Properties predicted by machine learning for materials that may not exist (not calculations):

Ag2BeSnS4 in I-4, Sb on Sn's site by ML-HSE06 (remark: further charges may be stable) => ε(0/−1) − Ev 1.6 eV
CdSiAs₂ in I4̄2d, No. 122, As self-interstitial (Asᵢ) by ML-r²SCAN with HSE06 band edges (remark: further charges may be stable) => ε(0/−1) − Ev 1.0 eV
Ba3Al2F12 in Pnnm, Au on Al's site by ML-HSE06 (remark: further charges may be stable) => ε(0/−1) − Ev 4.1 eV
MgAgSbTe₃ in P2₁/m, No. 11, Mg-on-Sb antisite defect (Mg_{Sb}) by ML-DD-RSH-CAM (remark: further charges may be stable) => ε(0/−1) − Ev 0.0 eV